Machine-learning estimates for materials that may not exist (not calculations):

compound	functional	remark	W_sep [J m⁻²]
P63/mmc Mg(0001) on Pm-3m ThS(100), fit 4	ML-r2SCAN+rVV10	this method failed a lab check	1.75